Within ML-HSE06+SOC, InAs/In0.875Al0.125P on AlSb(001) (remark: this method failed a lab check) is found to have a hole barrier from InAs into In0.875Al0.125P of 0.22 eV. Within ML-r²SCAN+rVV10, amorphous Ta44La36Al20 oxide (remark: a learned potential made the glass) is found to have a Young's modulus of 92 GPa.